Note: every value here is a machine-learned estimate of the named method's result; none was calculated or measured. Some random noise has been added.

For the sequential binding energy (energy with which the preformed neutral cluster holds one further neutral interstitial) for one W atom in an interstitial position held at the B2V cluster in silicon, the surrogate HSE06 value is about 4.1 eV.
The surrogate HSE06 prediction for the pair binding energy of the 1NN complex of an interstitial Ag atom with P on a host lattice site in silicon (remark: all defects neutral) is -0.03 eV.
Question: For Na substituting for Ge paired with H on the Ge sublattice at nearest-neighbour distance in germanium, what is the defect binding energy (pair and separate parts all uncharged, positive means bound) in surrogate HSE06? Answer: 2.25 eV.
Checked the surrogate HSE06 pair stabilization energy (energy saved by combining two neutral defects into a neutral complex) for a pair of adjacent defects in Si (Fd-3m) comprising a single Ti atom replacing Si and substitutional Ga and got about 0.1 eV.
Using surrogate HSE06, we find that the binding energy (energy released when two neutral defects form a neutral pair) for one Pt atom in place of a host Si atom and Be occupying one Ge site on neighbouring sites in SiGe is 0.68 eV.
In surrogate HSE06, the binding energy associated with the H interstitial and a substitutional Ba atom in adjacent positions in the Si (Fd-3m) lattice (remark: all defects neutral) is 2.2 eV.
In the case of one Zr atom in place of a host Ge atom as a nearest neighbour of one Ti atom in an interstitial position in Ge (Fd-3m), the defect-pair binding energy (all species neutral, positive for attraction) from surrogate HSE06 is 1.8 eV.
The table lists the surrogate HSE06 capture energy (drop in energy on adding one neutral interstitial to the neutral cluster) for the vacancy-centred Al2V cluster in silicon with the Ru_i defect attached as 3.09 eV.
Based on surrogate HSE06, the total binding energy (neutral cluster relative to all its separate neutral parts, positive if bound) for the dopant-decorated vacancy Ga4V in silicon is estimated at 5.19 eV.
Applied to an extra Nb atom between lattice sites and an interstitial W atom on neighbouring sites in SiGe (F-43m) (remark: all defects neutral), surrogate HSE06 gives the binding energy as 1.5 eV.
The surrogate HSE06 functional places the pair stabilization energy (energy saved by combining two neutral defects into a neutral complex) for the nearest-neighbour pair of Sn on a host lattice site and one Au atom in an interstitial position in silicon at 0.44 eV.
